Machine-learning estimates, not calculations

Within ML-predicted HSE06, a nearest-neighbor pair of interstitial nickel and interstitial iron in silicon is found to have a complex binding energy for total charge 0 of 0.18 eV.

The first-neighbour pair formed by one As atom in place of a host N atom and Nb at a site normally held by Al in wurtzite AlN was studied in ML-estimated HSE06, where its Fermi-level-dependent binding energy at the valence band's top equals -1.46 eV.

Within ML-HSE06, the Lu_Al-Mg_La complex in rhombohedral LaAlO3 is found to have a binding energy (Fermi level at the conduction band's bottom) of 0.41 eV.

Within estimated HSE06, a nearest-neighbor pair of manganese in place of one tin atom and beryllium on the tin site in rutile SnO2 (remark: shallow levels aren't counted) is found to have a +1/0 thermodynamic level (from VBM) of 0.81 eV.